Task: estimate the ML model of the study of a defect (r²SCAN, against HSE06's band edges) result for a Co interstitial in eulytite (Bi4Si3O12) (remark: further charges may be stable).
Answer: energy of formation of the defect with the Fermi energy at the gap centre, in the growth limit that favours it 2.23 eV

Task: estimate the ML-r²SCAN with HSE06 band edges result for a Ca-on-Ba antisite defect in ordered Ba0.5Ca0.5SiO3 in P321 (at the chemical potential limit most favorable to the defect) (remark: further charges may be stable).
Answer: formation energy (EF = Eg/2) 0.37 eV

Q: What does ML-r²SCAN with HSE06 band edges give for a Ge-on-Th antisite defect in ThGeO4 in I41/amd (at the chemical potential limit most favorable to the defect) (remark: further charges may be stable)?
A: The formation energy (EF = Eg/2) is 2.61 eV.

Task: estimate the ML model of the study of a defect (r²SCAN+rVV10, against HSE06's band edges) result for a H interstitial in K2Y2ZrS6 in C2/m (remark: further charges may be stable).
Answer: energy of formation of the defect with the Fermi energy at the gap centre, in the growth limit that favours it 1.13 eV